Provenance: each value below was estimated by a machine-learned model emulating the named method, and none was calculated or measured. Some random noise has been added.

With the ML-estimated r2SCAN functional, the minimum segregation energy (interface minus semiconductor interior, at the most favourable site) for C on the Ge sublattice at the buried interface of CoSi2-covered Ge(110) (remark: an idealized interface) works out to 0.30 eV.
Here the energy of segregation (dopant at the optimal interface site minus dopant in the semiconductor) for interstitial Mo sitting between the amorphous Ga0.7La0.3O1.5 film and the Si(001) surface (remark: an idealized interface; a learned potential made the glass) is given by ML-estimated r2SCAN as 0.4 eV.
The predicted bulk-to-interface transfer energy (dopant energy at the best interface site minus that in the semiconductor) for P substituting for Si at the interface that SiGe(001) forms with Os (hcp) (remark: an idealized interface), using ML-estimated r2SCAN, is -0.8 eV.
We report the ML-estimated r2SCAN segregation energy (energy change on moving the dopant from inside the semiconductor to its most stable interface site) for a substitutional Bi atom at an interface site in the HfN (rock salt)/Si(110) stack (remark: an idealized interface) as about -2.1 eV.
Note on In on a host lattice site placed at the Ta2Si-on-Si(001) interface (remark: an idealized interface): segregation energy with ML-estimated r2SCAN is -1.0 eV.
The solute segregation energy (energy with the dopant at its preferred interface site less that with it in the semiconductor) obtained with ML-estimated r2SCAN for Cr at an interstitial site at an interface site in the YCu2 (relaxed from COD 2310298)/Si(111) stack (remark: an idealized interface) is -1.39 eV.
The short answer is that the ML-estimated r2SCAN segregation energy (negative when the best interface site is more stable than a site inside the semiconductor) for an interstitial Cu atom at the buried interface of GdSi2 (ThSi2 type)-covered Si(001) (remark: an idealized interface) is -1.6 eV.
The ML-estimated r2SCAN number for the segregation energy per atom (most stable interface position minus a position inside the semiconductor) of Pd at an interstitial site at the interface between Sc3Si5 and Ge(001) (remark: an idealized interface) is -1.9 eV.
Note on the Al_Ge substitutional defect at the plane of contact between Mg and Ge(001) (remark: an idealized interface): segregation energy with ML-estimated r2SCAN is -0.4 eV.
Next is substitutional Sb on the Ge site sitting between the amorphous TiZrO4 film and the Ge(001) surface (remark: an idealized interface; a learned potential made the glass), where ML-estimated r2SCAN puts the interfacial segregation energy at about -0.5 eV.
In this work, the minimum segregation energy (interface minus semiconductor interior, at the most favourable site) for the Pt (fcc)/Si(111) interface with the Te_Si substitutional defect (remark: an idealized interface) at the ML-estimated r2SCAN level is -1.8 eV.
